Rough figures, taken from calculations and perturbed at random

[approximate HSE06] monoclinic HfO2, nearest-neighbour pair of the S_O substitutional defect and substitutional Ca on the Hf site: pair binding energy (Ca_Hf(-2) + S_O(+2) → Ca_Hf–S_O(0)) = 1.67 eV